Neural-network predictions:

ML-r²SCAN run on Pd2Si/diamond(110) metal-semiconductor junction finished: γ_int = 4.64 J m-2
ML-r²SCAN run on RaReO3(100) [C2/c, monoclinic] finished: ionization energy = 2.05 eV